Learned estimates of DFT results (not calculations)

When Rb3Sm4Sc3Cr3P6O30 (P21/c) is calculated with ML-r2SCAN meta-GGA, the bulk modulus is 94 GPa.
When Cu substituting for Bi in YMo2BiO9 (P-1, no. 2) (in the growth regime where the defect forms most readily) is calculated with ML-r²SCAN with HSE06 band edges (remark: further charges may be stable), the formation energy with Fermi level in mid gap is 1.3 eV.